At the ML-DFT-r2SCAN level, triclinic barium beryllium rhenium hydride (Ba₂BeReH₁₃) (No. 2) shows an effective mass of a hole (m*_h) of 2.91 m0.

According to ML-r2SCAN+rVV10, orthorhombic cesium lead chloride (Cs₂PbCl₄) (No. 62) has an effective mass of a hole (m*_h) of 2.59 m0.

According to ML-r2SCAN+rVV10, triclinic Si₂₂H₁₈CoAg₂O₁₀ (No. 2) has an effective mass of a hole (m*_h) of 2.99 m0.

According to ML-r2SCAN+U, NiGa(BO3)2 (P-1) has an effective mass of a hole (m*_h) of 2.69 m0.

At the ML-r2SCAN+rVV10 level, Ba3Sr14Te21P2 (I212121) shows an effective mass of a hole (m*_h) of 1.37 m0.

According to ML-DFT-r2SCAN, orthorhombic Ac₂SbS₅H (No. 36) has an effective mass of a hole (m*_h) of 0.95 m0.

According to ML-DFT-r2SCAN, trigonal thallium lithium zirconium oxide (Tl₂Li₂ZrO₄) (No. 156) has an effective mass of a hole (m*_h) of 0.95 m0.

According to ML-r2SCAN+U+rVV10, monoclinic potassium manganese indium chloride (KMnInCl₄) (No. 11) has an effective mass of a hole (m*_h) of 2.08 m0.

At the ML-r2SCAN+rVV10 level, orthorhombic cesium lithium plutonium selenide (CsLiPuSe₃) (No. 63) shows an effective mass of a hole (m*_h) of 1.84 m0.

At the ML-r2SCAN+rVV10 level, Sn13H10IN3O3 (P-1) shows an effective mass of a hole (m*_h) of 1.13 m0.

According to ML-DFT-r2SCAN, rhombohedral gadolinium magnesium oxide (Gd₂Mg₂O₅) (No. 166) has an effective mass of a hole (m*_h) of 1.88 m0.

At the ML-DFT-r2SCAN level, triclinic KPtSe₂O₈ (No. 2) shows an effective mass of a hole (m*_h) of 5.4 m0.

At the ML-DFT-r2SCAN level, monoclinic praseodymium yttrium silver sulfide (PrYAg₂S₄) (No. 14) shows an effective mass of a hole (m*_h) of 0.74 m0.

At the ML-DFT-r2SCAN level, triclinic Cu₂ZnV₄CaO₁₄ (No. 2) shows an effective mass of a hole (m*_h) of 11.5 m0.

At the ML-r2SCAN+rVV10 level, tetragonal AuK₅S₂Te (No. 123) shows an effective mass of a hole (m*_h) of 2.97 m0.

At the ML-HSE06 with spin-orbit coupling where it matters, averaged at 300 K, over all directions level, triclinic Ag₂Ga₂LiBTe₂S₄ (No. 1) shows an average hole effective mass (HSE06) of 0.93 m0.